{"compound": "largely disordered LuRu/HfO2, with 7 O/nm² at the interface", "method": "ML-DFT-r2SCAN", "remark": "a learned potential made the glass", "unrelaxed work of adhesion [J/m^2]": 4.24}
{"compound": "Ag4GaIrO6", "space_group": "C2", "method": "ML-r²SCAN+U", "predicted band gap [eV]": 0.05}
{"compound": "Ti3SiO8", "space_group": "I-42m", "system": "O vacancy (V(O))", "method": "ML-DFT-HSE06", "remark": "further charges may be stable", "(−/0) CTL above the VBM [eV]": 3.87}
{"compound": "tetragonal Mo5Si3(110)/rhombohedral InSe(0001)", "method": "ML-r²SCAN+rVV10", "remark": "this method failed a lab check", "work of separation W_sep [J/m^2]": 1.21}
{"compound": "Cd2STeO8", "space_group": "P2", "system": "neutral O vacancy, O-rich", "method": "ML-DFT-r2SCAN", "formation energy E_f [eV]": 1.92}
{"compound": "In0.0625Al0.0625Ga0.875N/CdSe on GaN(0001)", "method": "ML-HSE06+SOC", "remark": "this method failed a lab check", "barrier height for electrons going from In0.0625Al0.0625Ga0.875N to CdSe [eV]": -0.70}
{"compound": "Ca8Au3Si12", "space_group": "Cmmm", "system": "neutral Ca vacancy, Ca-rich", "method": "ML-DFT-r2SCAN", "formation energy E_f [eV]": 3.23}
{"compound": "ScSiI", "space_group": "P-3m1", "method": "ML-r²SCAN+rVV10", "shear modulus [GPa]": 19.1}
{"compound": "non-crystalline Zr0.57Te0.28Ti0.1Nb0.05O2.02", "method": "ML-r²SCAN with HSE06's shift", "remark": "a learned potential made the glass; this method failed a lab check", "predicted Tauc optical gap [eV]": 4.00}
{"compound": "GdBa5", "space_group": "Cmmm", "method": "ML-DFT-r2SCAN", "shear modulus [GPa]": 6.5}
{"compound": "non-crystalline W0.53Zr0.24N0.23 (density 2.626 g/cm³)", "method": "ML-r²SCAN+rVV10", "remark": "a learned potential made the glass", "modulus of elasticity [GPa]": 241}
{"compound": "AgSbTe3", "space_group": "P-1", "method": "ML-DFT-r2SCAN", "predicted band gap [eV]": 0.00}
{"compound": "La3Au2O4", "space_group": "C2/m", "method": "ML-DFT-r2SCAN", "E_f [eV per atom]": -2.75}
{"compound": "Ca4SbAsI2", "space_group": "P2/m", "method": "ML-r²SCAN+rVV10", "remark": "without LO-TO splitting", "highest Γ-point phonon frequency [1/cm]": 234}
{"compound": "strontium", "space_group": "Im-3m", "system": "Ga at infinite dilution", "method": "ML-DFT-r2SCAN", "solution enthalpy referenced to the pure solute element [eV]": -0.07}
{"compound": "CaAg4Ga2", "space_group": "P42/mnm", "system": "(100) surface", "method": "ML-DFT-r2SCAN", "vacuum work function [eV]": 3.22}